Estimated by a model fitted to DFT

According to ML-HSE06, Nb on B's site next to P on N's site in BN (space group F-43m) has a binding energy (positive if they attract) (Nb_B(0) + P_N(0) → Nb_B–P_N(0)) of 0.42 eV.

At the ML-predicted HSE06 level, the complex formed by a W-on-Ga substitution and a W-on-Ga substitution (W<sub>Ga</sub>–W<sub>Ga</sub>) in cubic gallium arsenide shows a binding energy (positive if they attract) (between neutral defects) of 0.64 eV.

At the ML-predicted HSE06 level, diffusion of the Mo<sub>Zr</sub>-V<sub>Zr</sub> complex in tetragonal zirconium dioxide (q = -2) shows a migration barrier of 3.44 eV.

According to ML-estimated HSE06, the complex formed by a Na-on-Ga substitution and a Na-on-Ga substitution (Na<sub>Ga</sub>–Na<sub>Ga</sub>) in β-gallium(III) oxide (space group No. 12) (remark: shallow levels aren't counted) has a transition level above valence band (-2/-3) of 2.08 eV.

At the ML-estimated r²SCAN level, diffusion of the Si<sub>Ca</sub>-V<sub>Ca</sub> complex in fluorite-type calcium fluoride (q = 0) shows a migration barrier of 1.99 eV.

According to ML-HSE06, the complex formed by an In-on-Sr substitution and a W-on-Sr substitution (In<sub>Sr</sub>–W<sub>Sr</sub>) in tetragonal STO has a binding energy (positive if they attract) (In_Sr(0) + W_Sr(0) → In_Sr–W_Sr(0)) of 0.22 eV.

At the ML-estimated HSE06 level, diffusion of interstitial Fe in zinc-blende ZnTe (q = +1) shows a migration barrier of 0.45 eV.

At the estimated HSE06 level, the complex formed by a Sc-on-Si substitution and the Si vacancy (Sc<sub>Si</sub>–V<sub>Si</sub>) in α-quartz silica (space group No. 154) shows a binding energy (positive if they attract) (Sc_Si(+1) + v_Si(0) → Sc_Si–v_Si(+1)) of 3.63 eV.

At the ML-estimated HSE06 level, the complex formed by a C-on-N substitution and a Te-on-N substitution (C<sub>N</sub>–Te<sub>N</sub>) in sinoite (disilicon dinitride oxide) (remark: shallow levels aren't counted) shows a transition level below conduction band (0/-2) of 1.04 eV.

According to surrogate r²SCAN, diffusion of interstitial Sr in θ-aluminum oxide (q = +2) has a migration barrier of 1.12 eV.

According to surrogate r²SCAN, diffusion of the P<sub>In</sub>-V<sub>In</sub> complex in bixbyite indium(III) oxide (q = -3) has a migration barrier of 2.49 eV.

At the ML-estimated HSE06 level, the complex formed by the Li interstitial and the vanadium interstitial in sphalerite (zinc sulphide) shows a binding energy (positive if they attract) (Li_i(+1) + vanadium_i(-1) → Li_i–vanadium_i(0)) of 1.11 eV.

According to estimated HSE06, the complex formed by a Sn-on-W substitution and the Cu interstitial (Sn<sub>W</sub>–Cu<sub>i</sub>) in 2H-tungsten diselenide (space group No. 194) has a binding energy (positive if they attract) (between neutral defects) of 1.42 eV.

According to ML-HSE06, the complex formed by the H interstitial and the Mn interstitial (H<sub>i</sub>–Mn<sub>i</sub>) in diamond cubic silicon has a binding energy (positive if they attract) (Fermi level at the conduction band's bottom) of 1.72 eV.

According to ML-estimated HSE06, the complex formed by a P-on-O substitution and a Sn-on-Zn substitution (P<sub>O</sub>–Sn<sub>Zn</sub>) in wurtzite zinc oxide has a binding energy (positive if they attract) (P_O(0) + Sn_Zn(+2) → P_O–Sn_Zn(+2)) of 0.54 eV.

At the ML-estimated HSE06 level, Be on Hf's site next to Sc on Hf's site in monoclinic HfO2 (space group P21/c) shows a binding energy (positive if they attract) (Fermi level at the host's own trapped hole's level) of 0.72 eV.

According to surrogate HSE06, the complex formed by a Cl-on-As substitution and the Ni interstitial (Cl<sub>As</sub>–Ni<sub>i</sub>) in zinc-blende aluminum arsenide (space group No. 216) (remark: shallow levels aren't counted) has a transition level above valence band (+2/+1) of 1.29 eV.

According to ML-predicted HSE06, the complex formed by a F-on-As substitution and a Si-on-As substitution (F<sub>As</sub>–Si<sub>As</sub>) in cubic boron arsenide has a binding energy (positive if they attract) (between neutral defects) of 1.56 eV.

At the surrogate HSE06 level, the complex formed by the O vacancy and the Cr interstitial (V<sub>O</sub>–Cr<sub>i</sub>) in hexagonal lanthana shows a binding energy (positive if they attract) (Fermi level at the conduction band's bottom) of 0.82 eV.

According to ML-predicted HSE06, the complex formed by a Hf-on-Si substitution and a K-on-Si substitution (Hf<sub>Si</sub>–K<sub>Si</sub>) in beta-silicon nitride (remark: shallow levels aren't counted) has a transition level above valence band (+1/0) of 0.98 eV.

At the surrogate HSE06 level, the complex formed by a C-on-O substitution and a Ta-on-Si substitution (C<sub>O</sub>–Ta<sub>Si</sub>) in zircon (ZrSiO<sub>4</sub>) (remark: shallow levels aren't counted) shows a transition level above valence band (+3/+1) of 2.5 eV.

According to ML-HSE06, the complex formed by B on a lattice site and In on a lattice site (B<sub>C</sub>–In<sub>C</sub>) in diamond (carbon) has a binding energy (positive if they attract) (B_C(-1) + In_C(+1) + h⁺ → B_C–In_C(+1)) of 3.11 eV.

According to ML-predicted HSE06, the complex formed by a Si-on-Ge substitution and a Zn-on-Ge substitution (Si<sub>Ge</sub>–Zn<sub>Ge</sub>) in rutile germania (remark: shallow levels aren't counted) has a transition level above valence band (0/-1) of 0.88 eV.

According to ML-estimated r²SCAN, diffusion of the Ti<sub>Y</sub>-V<sub>Y</sub> complex in bixbyite yttria (q = -3) has a migration barrier of 2.66 eV.

According to surrogate HSE06, Ag on Al's site next to O on N's site in wurtzite AlN (space group P63mc) (remark: shallow levels aren't counted) has a transition level above valence band (+1/0) of 0.53 eV.

At the ML-estimated HSE06 level, the complex formed by a Ti-on-Mg substitution and a Ti-on-Mg substitution (Ti<sub>Mg</sub>–Ti<sub>Mg</sub>) in periclase (magnesium oxide) shows a binding energy (positive if they attract) (Fermi level at mid-gap) of -0.23 eV.

According to ML-HSE06, Ti migration by the interstitial mechanism in GaSb (space group F-43m) (zinc-blende, charge 0) has a migration barrier of 0.98 eV.

According to ML-estimated r²SCAN, diffusion of interstitial Fe in 3C-silicon carbide (q = +1) has a migration barrier of 2.44 eV.

According to ML-estimated r²SCAN, diffusion of the Si<sub>Co</sub>-V<sub>Co</sub> complex in hcp cobalt has a migration barrier of 0.81 eV.

According to ML-HSE06, N on P's site next to a vacancy of P in zinc-blende InP (space group F-43m) (remark: shallow levels aren't counted) has a transition level above valence band (+3/+1) of 0.28 eV.

According to estimated HSE06, the complex formed by a C-on-Hf substitution and the N interstitial (C<sub>Hf</sub>–N<sub>i</sub>) in monoclinic ordered Hf<sub>0.5</sub>Zr<sub>0.5</sub>O<sub>2</sub> (space group No. 7) (ordered alloy structure) has a binding energy (positive if they attract) (C_Hf(-4) + N_i(-1) → C_Hf–N_i(-5)) of 0.75 eV.

At the estimated HSE06 level, the complex formed by a Li-on-Be substitution and a Ta-on-Be substitution (Li<sub>Be</sub>–Ta<sub>Be</sub>) in wurtzite beryllium oxide shows a binding energy (positive if they attract) (Li_Be(-1) + Ta_Be(-2) → Li_Be–Ta_Be(-3)) of -0.92 eV.